| Compound | Symmetry | System | Functional | Remark | Result |
|---|---|---|---|---|---|
| ZrTaS4 homobilayer | - | - | ML-r2SCAN+rVV10 | this method failed a lab check | work of separation W_sep 0.320 J/m2 |
| amorphous Se-S-Zr (11 at.% S and 10 at.% Zr, balance Se) | - | - | ML-DFT-r2SCAN | a learned potential made the glass | static dielectric constant 9.7 |
| InP0.6875As0.3125/In0.375Al0.5625Ga0.0625As0.9375P0.0625 heterojunction on InAs(001) | - | - | ML-HSE06 with spin–orbit coupling | this method failed a lab check | conduction-band edge of In0.375Al0.5625Ga0.0625As0.9375P0.0625 above that of InAs0.3125P0.6875 0.40 eV |
| Ba4HfNiSb | I4/mmm | - | ML-DFT-r2SCAN | - | intrinsic resistivity at 300 K 112 uOhm cm |
| InHfZn | Cmcm | - | ML-DFT-r2SCAN | - | free-carrier plasma frequency 4.24 eV |
| Mg7HgTe8 | P-6 | - | ML-r2SCAN+rVV10 | - | B0 39.1 GPa |
| amorphous silicon boron phosphorus aluminum oxide (B/(Si+B+P+Al) = 0.23, P/(Si+B+P+Al) = 0.21, Al/(Si+B+P+Al) = 0.2) | - | - | ML-r2SCAN+rVV10 | a learned potential made the glass | dens. 2.25 g/cm^3 |
| Mn2CoSi | Pmmm | (101) surface plane | ML-DFT-r2SCAN | - | hydrogen adsorption energy calculated with the r²SCAN functional -0.79 eV |